Machine-learning estimates, not calculations

## hexagonal YCu5(10-10) deposited on rhombohedral KNdS2(0001)
estimated r2SCAN+rVV10 results
remark: this method failed a lab check: work of separation
work of separation: 0.6 J/m²

## cubic LaCd(100) deposited on NaCl-type KI(100)
estimated r2SCAN+rVV10 results
remark: this method failed a lab check: work of separation
work of separation: 0.4 J/m²

## orthorhombic Cs2P3(001) deposited on orthorhombic GeSe(100)
estimated r2SCAN+rVV10 results
work of separation: 0.2 J/m²

## I4/m Hf5Te4(100) on Pnma Cr3C2(001)
estimated r2SCAN+rVV10 results
work of separation: 1.9 J/m²